{"compound": "Ca2Au3Ga4Sc", "space_group": "P4/mmm", "method": "ML-r²SCAN", "interband ε2 at 1.25 eV": 24}
{"compound": "Sc2HfLuB4", "space_group": "P2/m", "method": "ML-r²SCAN", "interband ε2 at 1.25 eV": 15}
{"compound": "AgTa4S8", "space_group": "Pm", "method": "ML-r²SCAN+rVV10", "interband ε2 at 1.25 eV": 1.5}
{"compound": "F4P3Te", "space_group": "Cmmm", "method": "ML-r²SCAN+rVV10", "interband ε2 at 1.25 eV": 0.7}
{"compound": "Sr5TiNb5O17", "space_group": "C2/m", "method": "ML-r²SCAN", "interband ε2 at 1.25 eV": 0.36}
{"compound": "Sr2Al10ZnCu3Pd4", "space_group": "P2/m", "method": "ML-r²SCAN", "interband ε2 at 1.25 eV": 25}
{"compound": "Ag2Au2Ge", "space_group": "C2/c", "method": "ML-r²SCAN", "interband ε2 at 1.25 eV": 41}
{"compound": "Sr3GaAs3Pt10Rh3", "space_group": "I4", "method": "ML-r²SCAN", "interband ε2 at 1.25 eV": 34}
{"compound": "Sr4CuGa3", "space_group": "Pmm2", "method": "ML-r²SCAN", "interband ε2 at 1.25 eV": 17}
{"compound": "Ti4PtN2", "space_group": "Cmcm", "method": "ML-r²SCAN", "interband ε2 at 1.25 eV": 31}
{"compound": "Hf2MgNb5Mo2", "space_group": "I4mm", "method": "ML-r²SCAN", "interband ε2 at 1.25 eV": 38}
{"compound": "Ca2Te4InSi3", "space_group": "P-4m2", "method": "ML-r²SCAN", "interband ε2 at 1.25 eV": 7}